Estimates, from a fitted model

Each compound, then its ML-estimated band gap [eV]
AlP0.7Sb0.3: 1.86
Ca3Mo2O7: 0.86
Te2P2O8.9S0.1: 4.26
Cs0.5Na0.5YS2 (R-3m): 3.82
Zr0.05Pd0.95O: 0.68
MnNaW2O8: 2.42
Ga2AgSe2Cl: 2.17
Dy12Se9S14: 1.37
ZnSn2AsS6: 2.09
Sr2CoCl0.99I0.01O3: 1.81
KGa(PbSe3)2: 1.54
Sr2Co(TeO3)3: 3.04
Ba2Tl2Hg2O5: 2.45
BeIn2Se4 (Cccm): 2.11
Sc2V4Cd3CoO15: 1.77
Rb2Li2Si0.5Ge0.5O4 (P-1): 5.32
Pt0.38Mn0.62O2: 1.03
KCu3Sn2O6: 2.13
CoC2(ClN)2: 3.72
CdBi2SiS4: 1.36
Sr2LuTaO6: 4.67
NaLiHgS2: 2.16
CsGaO2: 4.92
CsGe0.1Sn0.9Br3: 1.81
TbCuBi5O10: 1.85
Ba3Y4Sb2O12: 3.54
Mg2Ge0.98Si0.02: 0.70
NaLuTe2: 2.30
K2NaCu2S4: 1.24
Tl2Mo2Se2O11: 3.19
CsAlP2S7: 3.26
Te0.34Se0.66: 1.18